Estimates for ideal, clean interfaces

tetragonal tin (101) grown on rhombohedral yttrium oxyfluoride (0001) | estimated r²SCAN+rVV10 (remark: this method failed a lab check: work of separation) | work of separation 0.29 J/m²
Fm-3m CoSi2(110) on Pnma GaO2H(100) | estimated r²SCAN+rVV10 (remark: this method failed a lab check: work of separation) | work of separation 0.7 J/m²
3C-Ag (100) grown on α-Co2Si (001) | estimated r²SCAN+rVV10 | work of separation 2.42 J/m²
I4/mmm TiAl3(001) on P-3m1 AgScSe2(10-14) | estimated r²SCAN+rVV10 (remark: this method failed a lab check: work of separation) | work of separation 1.92 J/m²
orthorhombic YGe3 (001) grown on tantalum nitride (10-11) (P-6m2) | estimated r²SCAN+rVV10 | work of separation 3.13 J/m²
hexagonal molybdenum mononitride (10-11) grown on hexagonal calcium monophosphide (10-10) | estimated r²SCAN+rVV10 (remark: this method failed a lab check: work of separation) | work of separation 2.6 J/m²
cubic TbHg (100) grown on orthorhombic barium carbonate (101) | estimated r²SCAN+rVV10 (remark: this method failed a lab check: work of separation) | work of separation 1.11 J/m²
cubic silicon (110) grown on tetragonal calcium molybdate (001) | estimated r²SCAN+rVV10 | work of separation 0.99 J/m²